Crystal, Space group, System, Functional, Remark, Result
Rb₄K₄TeAt₂SeF₂, "I4/mmm, no. 139", -, ML-r²SCAN, -, formation energy -1.80 eV/atom
CaPb(NdO3)2, R-3, (10-14) surface, ML-r²SCAN, -, surface energy per unit area 0.98 J/m2
amorphous Ta55Hf23Fe15Si7 oxide, -, -, ML-r²SCAN+rVV10, a learned potential made the glass, density 7.40 g cm⁻³
Mn, "Im-3m, no. 229", dilute La dopant, ML-r²SCAN, -, impurity solution energy relative to its pure element 2.37 eV